| Compound | Symmetry | Method | Shear modulus [GPa] |
|---|---|---|---|
| SnNbHf | I4/mmm, no. 139 | ML-r²SCAN | 41 |
| scheelite calcium wolframate | - | ML-r2SCAN+rVV10 | 42 |
| CdHf2Mg | P4/mmm, no. 123 | ML-r²SCAN | 43 |
| SnY6Te2Se3 | C2/m, no. 12 | ML-r2SCAN+rVV10 | 41 |
| Sn2BaS5 | Pccn, no. 56 | ML-r2SCAN+rVV10 | 21 |
| CrSc3Fr2Sb2S10 | R3, no. 146 | ML-r2SCAN+rVV10 | 20 |
| LiLaGeTe3 | P2_1/m, no. 11 | ML-r2SCAN+rVV10 | 21 |
| Hf3B2N2 | R-3m, no. 166 | ML-r²SCAN | 204 |
| Pt3Ca2Si5 | P6/mmm, no. 191 | ML-r²SCAN | 58 |
| Sr3SnSeS3 | Pm-3m | ML-r²SCAN | 31 |
| Al4Zn3 | C2/m, no. 12 | ML-r²SCAN | 30 |
| CaMgSn2Te4 | P4mm | ML-r2SCAN+rVV10 | 26 |
| Ra5N3 | C2/m, no. 12 | ML-r²SCAN | 8 |
| MgZr | P4/nmm, no. 129 | ML-r²SCAN | 34 |
| AgNb3Na3F21 | P4_2/mcm, no. 132 | ML-r²SCAN | 10 |
| Co3Cu9SnTe3Se13 | I4mm | ML-r²SCAN | 21 |
| C4H5O9Zn | P2_1/c, no. 14 | ML-r2SCAN+rVV10 | 15 |
| Nb2TaTiO5N | P1, no. 1 | ML-r2SCAN+U | 114 |
| FeW3(VO4)6 | P1 | ML-r2SCAN+U | 34 |
| Th5GeS4 | I4/m, no. 87 | ML-r²SCAN | 43 |
| AuIr7 | Fm-3m, no. 225 | ML-r²SCAN | 181 |
| Ba4Zn4C | I4/mmm | ML-r²SCAN | 11 |
| Ba2MnIr4P3 | P-4m2 | ML-r²SCAN | 62 |
| Sc3Ga4Sn4BiS16 | P4322 | ML-r2SCAN+rVV10 | 28 |